Estimates from a network trained on simulations for known or invented materials (not calculations).

Calculations on PaInTl₂F₈ (#119) (for T = 300 K) with ML-DFT-r2SCAN yield a lattice thermal conductivity without isotope scattering of 0.59 W/(m K). With ML-DFT-r2SCAN, we obtain for MnS₄ (#15) (for T = 300 K) a lattice thermal conductivity without isotope scattering of 8.2 W/(m K). Calculations on Li4AlNi8B3O16 (P4/nmm) (temperature: 300) with ML-DFT-r2SCAN yield a Tr(κL)/3 of the isotopically pure material at room temperature (BTE, r2SCAN functional) of 14.4 W/(m K). With ML-DFT-r2SCAN, we obtain for MnSi₂ (manganese disilicide) (#64) a Tr(κL)/3 of the isotopically pure material at room temperature (BTE, r2SCAN functional) of 23.5 W/(m K). Calculations on Mn₁₁Ta₆Th₃Ca₂O₃₆ (#6) (for T = 300 K) with ML-r2SCAN+U yield a lattice thermal conductivity without isotope scattering of 2.42 W/(m K). Calculations on Zn2CrV3O8 (R-3) with ML-DFT-r2SCAN yield a Tr(κL)/3 of the isotopically pure material at room temperature (BTE, r2SCAN functional) of 26.4 W/(m K). With ML-DFT-r2SCAN, we obtain for Bi2O2(SO4) (Ccce) (at 300 K) a lattice thermal conductivity without isotope scattering of 1.41 W/(m K). Calculations on NbTiLaO₆ (#19) (for T = 300 K) with ML-DFT-r2SCAN yield a lattice thermal conductivity without isotope scattering of 2.18 W/(m K). With ML-r2SCAN+rVV10, we obtain for InMg₂AgS₄ (#31) (temperature: 300) a Tr(κL)/3 of the isotopically pure material at room temperature (BTE, r2SCAN functional) of 2.48 W/(m K). With ML-r2SCAN+rVV10, we obtain for In₃NaB₂O₈ (#147) a Tr(κL)/3 of the isotopically pure material at room temperature (BTE, r2SCAN functional) of 5.0 W/(m K). Calculations on Pb₆Sn₂MnBaO₁₃ (#4) with ML-DFT-r2SCAN yield a Tr(κL)/3 of the isotopically pure material at room temperature (BTE, r2SCAN functional) of 1.14 W/(m K). With ML-r2SCAN+rVV10, we obtain for Ca2ZnSb2 (Ibam) a Tr(κL)/3 of the isotopically pure material at room temperature (BTE, r2SCAN functional) of 1.92 W/(m K). Calculations on Hg₇SnGa₇BaSb₇Te₉ (#2) (for T = 300 K) with ML-r2SCAN+rVV10 yield a lattice thermal conductivity without isotope scattering of 0.47 W/(m K). With ML-r2SCAN+rVV10, we obtain for Mg2HgSe3 (I-4m2) (at 300 K) a lattice thermal conductivity without isotope scattering of 1.71 W/(m K). Calculations on Ce₃YTe₆ (#62) (temperature: 300) with ML-r2SCAN+rVV10 yield a Tr(κL)/3 of the isotopically pure material at room temperature (BTE, r2SCAN functional) of 1.08 W/(m K). Calculations on Ga₃SbTe₃ (#38) (temperature: 300) with ML-r2SCAN+rVV10 yield a Tr(κL)/3 of the isotopically pure material at room temperature (BTE, r2SCAN functional) of 4.2 W/(m K). Calculations on Cs2MgF4 (I4/mmm) (at 300 K) with ML-DFT-r2SCAN yield a lattice thermal conductivity without isotope scattering of 2.56 W/(m K). With ML-DFT-r2SCAN, we obtain for Li₃TaO₄ (trilithium tantalate) (#15) (for T = 300 K) a lattice thermal conductivity without isotope scattering of 3.19 W/(m K). Calculations on SnBa₂Te₂Se₂ (#11) (for T = 300 K) with ML-r2SCAN+rVV10 yield a lattice thermal conductivity without isotope scattering of 0.60 W/(m K). With ML-r2SCAN+rVV10, we obtain for SnMgAsP (#9) (for T = 300 K) a lattice thermal conductivity without isotope scattering of 13.9 W/(m K). With ML-r2SCAN+rVV10, we obtain for AlGaIn₂As₄ (#17) a Tr(κL)/3 of the isotopically pure material at room temperature (BTE, r2SCAN functional) of 15.8 W/(m K). With ML-DFT-r2SCAN, we obtain for GaY₃S₆ (#146) a Tr(κL)/3 of the isotopically pure material at room temperature (BTE, r2SCAN functional) of 1.30 W/(m K). With ML-DFT-r2SCAN, we obtain for HfY₂O₅ (#14) a Tr(κL)/3 of the isotopically pure material at room temperature (BTE, r2SCAN functional) of 2.15 W/(m K). Calculations on SrVO₅P (#15) (for T = 300 K) with ML-r2SCAN+U yield a lattice thermal conductivity without isotope scattering of 4.0 W/(m K).